Estimates, from a fitted model

ML-estimated elastic constant C13 [GPa]:
CeFe₂P₂: 66
CoMg₂O₇Si₂: 76
V5In3: 65
Al₄BaO₈Sr: 54
HfMg₆S₁₄Si₃: 33.4
BaBrF₂₂Pb₃Ta₃: 26.4
In₄Lu: 46.0
AlHf₅I₃: 25.1
H₁.₈Ru₀.₂: 8.4
Cl₃CsZn: 8.1
Fe₇Nb₆Zr: 104
Zn₀.₉₆In₀.₀₄S: 50
Lu3Rh8W: 140
Mg₀.₉₈Ni₀.₀₂F₂: 64
IN₅Zr₄: 77
BaAu2I8: 10.1